Task: estimate the ML-r2SCAN+U result for UMn3O10 [P3221].
Answer: hole effective mass m_p* 11.0 m0

Task: estimate the ML-r2SCAN result for LiMgScTeO6 [R3].
Answer: bulk modulus B 134 GPa

Task: estimate the ML-r2SCAN on a learned potential's paths result for N vacancy (V_N) diffusion in HfGe3N4 [Pm-3m] (path: the easiest).
Answer: barrier height for migration 1.32 eV

Q: What does ML-r2SCAN give for GaZnF5 [C2/c]?
A: The hole effective mass m_p* is 3.20 m0.

Task: estimate the ML-r2SCAN result for La5Si3C [P63/mcm].
Answer: ΔH_f -0.55 eV/atom

Q: What does ML-r2SCAN give for LuIn3Ga8P12 [P1]?
A: The r2SCAN electronic dielectric constant is 9.5.

Q: What does ML-r2SCAN+rVV10 give for Ca10Bi4O3 [I4/mmm]?
A: The ΔH_f is -1.76 eV/atom.

Task: estimate the ML-HSE06 result for the (0 1 0) surface of BeSeO4 (beryllium selenate) [C2221] (from the bulk band edges).
Answer: ionization energy 10.77 eV

Task: estimate the ML-r2SCAN+rVV10 result for amorphous Ge9Sb58Se33 (remark: a learned potential made the glass).
Answer: mass density ρ_m 5.62 g/cm3

Task: estimate the ML-r2SCAN result for Ba2Co3Se8 [R-3m].
Answer: G-modulus 16.9 GPa

Task: estimate the ML-r2SCAN with HSE06 band edges result for a Co-on-Mg substitution (CoMg) in Ca2MgO3 [P-3m1] (at the defect's most favorable μ limit) (remark: further charges may be stable).
Answer: defect formation energy at mid-gap 0.18 eV

Q: What does ML-r2SCAN+rVV10 give for amorphous Ge54Ga16Te30 (remark: a learned potential made the glass)?
A: The mass density ρ_m is 5.39 g/cm3.

Q: What does ML-r2SCAN with HSE06's shift give for amorphous Hf43Ta27Zr21Ba9 oxide (remark: a learned potential made the glass; this method failed a lab check)?
A: The estimated E_Tauc is 5.01 eV.

Task: estimate the ML-r2SCAN result for the (11-23) surface of Cd4TeSe2S [R3m].
Answer: surface energy γ 0.42 J/m^2

Task: estimate the ML-r2SCAN result for Ag2Au3Zn [Cmmm].
Answer: G-modulus 23.5 GPa

Q: What does ML-RPBE give for the (1 1 0) surface of Ag2AuZn5 [I4/mmm]?
A: The RPBE E_ad(CO) is -0.05 eV.

Task: estimate the ML-DD-RSH-CAM result for an As antisite on the Si site (AsSi) in MgSiAs2 (magnesium silicon arsenide) [C222] (remark: further charges may be stable).
Answer: (+1/0) thermodynamic transition level above the valence band edge 1.36 eV

Task: estimate the ML-r2SCAN result for AcAuO3 [Pbcm].
Answer: G-modulus 42.7 GPa

Task: estimate the ML-HSE06 result for BaHgTe2 [I-42d].
Answer: electronic part of the relative permittivity (ε_el) 8.0

Task: estimate the ML-r2SCAN+rVV10 result for Ba3SiI2 [Immm].
Answer: bulk modulus B 21.9 GPa

Task: estimate the ML-r2SCAN+rVV10 result for NbCuGeS4 [P-1].
Answer: electron band mass 0.72 m0

Q: What does ML-r2SCAN give for O-terminated diamond(001) covered by FePt?
A: The interface energy is -0.64 J/m^2.

Task: estimate the ML-r2SCAN+rVV10 with HSE06 band edges result for Re(10-10)/Sc2S3(001) (remark: this method failed a lab check).
Answer: electron Schottky barrier 0.21 eV

Task: estimate the ML-r2SCAN result for La3Cu4Sn2Au2 [Immm].
Answer: estimated E_g 0.00 eV

Task: estimate the ML-r2SCAN result for TaTiB3 [I-4m2].
Answer: bare plasma frequency ω_pl 4.35 eV

Q: What does ML-LDA give for Mg2Rh3Si [Cmmm]?
A: The bulk modulus B is 180 GPa.

Task: estimate the ML-r2SCAN on a learned potential's paths result for Li vacancy (V_Li) diffusion in LiInS2 (lithium indium sulfide) [I-42d] (ion charge: 1, path: the easiest).
Answer: barrier height for migration 0.84 eV

Q: What does ML-r2SCAN give for Ba2Sc2Zn [P-3m1]?
A: The bulk modulus B is 19.7 GPa.

Task: estimate the ML-HSE06 on a learned potential's paths result for Cs vacancy (V_Cs) diffusion in Cs2CO3 (caesium carbonate) [P21/c] (ion charge: 2, path: the easiest).
Answer: barrier height for migration 0.24 eV

Q: What does ML-r2SCAN with HSE06's shift give for amorphous Ta81Hf19 oxide (remark: a learned potential made the glass; this method failed a lab check)?
A: The estimated E_Tauc is 4.71 eV.

Task: estimate the ML-r2SCAN+rVV10 result for Y3Cu9Al2 [Immm].
Answer: ΔH_f -0.27 eV/atom

Q: What does ML-r2SCAN give for Ba3SrP2O9 [C2/m]?
A: The electronic part of the relative permittivity (ε_el) is 3.08.